# Properties predicted by machine learning for possibly hypothetical materials

compound; symmetry; case; theory; remark; result
orthorhombic Sc2Mo3O12; -; scandium-site neodymium (Nd_Sc), growth conditions giving the lowest defect formation energy; ML-r2SCAN with HSE06 band edges; further charges may be stable; formation energy with Fermi level in mid gap 0.78 eV
Cd2Ti3Se8; P4332; cadmium-site barium (Ba_Cd), growth conditions giving the lowest defect formation energy; ML-r2SCAN with HSE06 band edges; further charges may be stable; formation energy with Fermi level in mid gap 1.64 eV
Ag2Al2GeS6; C2/m; silver monovacancy (V_Ag), growth conditions giving the lowest defect formation energy; ML-r2SCAN+rVV10 with HSE06 band edges; further charges may be stable; formation energy with Fermi level in mid gap 0.15 eV
Sr4RhTaO8; Cmmm; interstitial germanium atom (Ge_i), growth conditions giving the lowest defect formation energy; ML-r2SCAN with HSE06 band edges; further charges may be stable; formation energy with Fermi level in mid gap 4.90 eV
AgCu2TaTe2S2; I-4m2; interstitial Na; an ML model of the study of a defect (r2SCAN, against HSE06's band edges); further charges may be stable; defect's formation energy in mid-gap, under the growth that favours it 1.44 eV
LaCuS2; P21/c; lanthanum-site hafnium (Hf_La), growth conditions giving the lowest defect formation energy; ML-r2SCAN with HSE06 band edges; further charges may be stable; formation energy with Fermi level in mid gap 1.34 eV
YNbO4; Pnc2; oxygen-site fluorine (F_O), growth conditions giving the lowest defect formation energy; ML-r2SCAN with HSE06 band edges; further charges may be stable; formation energy with Fermi level in mid gap -0.82 eV
TlCu2VS4; Ama2; copper antisite on the vanadium site (Cu_V), growth conditions giving the lowest defect formation energy; ML-r2SCAN with HSE06 band edges; further charges may be stable; formation energy with Fermi level in mid gap 1.11 eV
CsCuGa2O4; P-6m2; cesium antisite on the copper site (Cs_Cu), growth conditions giving the lowest defect formation energy; ML-r2SCAN with HSE06 band edges; further charges may be stable; formation energy with Fermi level in mid gap 3.68 eV
ZnMo2O7; P21; molybdenum-site niobium (Nb_Mo), growth conditions giving the lowest defect formation energy; ML-r2SCAN with HSE06 band edges; further charges may be stable; formation energy with Fermi level in mid gap 2.29 eV
Lu3ScO6; R-3; oxygen-site chlorine (Cl_O), growth conditions giving the lowest defect formation energy; ML-r2SCAN with HSE06 band edges; further charges may be stable; formation energy with Fermi level in mid gap 0.00 eV
SrS3; Aea2; sulfur-site nitrogen (N_S), growth conditions giving the lowest defect formation energy; ML-r2SCAN+rVV10 with HSE06 band edges; further charges may be stable; formation energy with Fermi level in mid gap 2.63 eV
LaNb7O12; P21/c; interstitial nickel atom (Ni_i), growth conditions giving the lowest defect formation energy; ML-r2SCAN with HSE06 band edges; further charges may be stable; formation energy with Fermi level in mid gap 1.47 eV
SbB2CO6; P2; C on B's site, in the growth that favours it most; ML-r2SCAN with HSE06 band edges; further charges may be stable; formation energy with Fermi level in mid gap 1.60 eV
ordered AlSb0.5As0.5; P-4m2; antimony-site germanium (Ge_Sb), growth conditions giving the lowest defect formation energy; ML-r2SCAN+rVV10 with HSE06 band edges; further charges may be stable; formation energy with Fermi level in mid gap 0.19 eV
GaGeO3; P-31m; gallium-site zinc (Zn_Ga); an ML model of the study of a defect (r2SCAN, against HSE06's band edges, with one trapped carrier's self-interaction removed); further charges may be stable; defect's formation energy in mid-gap, under the growth that favours it 1.85 eV
SrCaSi; Pnma; calcium-site yttrium (Y_Ca), growth conditions giving the lowest defect formation energy; ML-r2SCAN with HSE06 band edges; further charges may be stable; formation energy with Fermi level in mid gap -0.13 eV
Li3Ca2SbO6; C2/m; calcium-site strontium (Sr_Ca), growth conditions giving the lowest defect formation energy; ML-r2SCAN with HSE06 band edges; further charges may be stable; formation energy with Fermi level in mid gap 0.56 eV
BaLa2ZnS5; I4/mcm; V on Zn's site, in the growth that favours it most; ML-r2SCAN with HSE06 band edges; further charges may be stable; formation energy with Fermi level in mid gap 0.26 eV
Cs2Ag4S3; C2/m; native silver interstitial (Ag_i), growth conditions giving the lowest defect formation energy; ML-r2SCAN with HSE06 band edges; further charges may be stable; formation energy with Fermi level in mid gap 0.96 eV
Cd3Te2S; P3m1; cadmium-site tin (Sn_Cd); an ML model of the study of a defect (r2SCAN+rVV10, against HSE06's band edges); further charges may be stable; defect's formation energy in mid-gap, under the growth that favours it 0.55 eV
Na2Si2H6Pb3O12; Cm; O vacancy, in the growth that favours it most; ML-r2SCAN+rVV10 with HSE06 band edges; further charges may be stable; formation energy with Fermi level in mid gap 1.55 eV
LiCd2Al5Te10; C2; native lithium interstitial (Li_i), growth conditions giving the lowest defect formation energy; ML-r2SCAN+rVV10 with HSE06 band edges; further charges may be stable; formation energy with Fermi level in mid gap 0.50 eV
Ca3Y2Sb4; R3; yttrium antisite on the calcium site (Y_Ca), growth conditions giving the lowest defect formation energy; ML-r2SCAN with HSE06 band edges; further charges may be stable; formation energy with Fermi level in mid gap 0.03 eV